Estimated by a model fitted to DFT

tetragonal strontium titanate in #140, Si_Sr–Ga_Ti pair by ML-predicted HSE06 hybrid DFT => binding energy Eb for neutral defects (positive means attraction) 2.74 eV